Estimated by a model fitted to DFT

Crystal  Space group  Case  Method  Remark  (4-/6-) transition level above the valence band [eV]
monoclinic HfO2  P21/c  Ag on Hf's site next to As on Hf's site  surrogate HSE  shallow levels aren't counted  5.43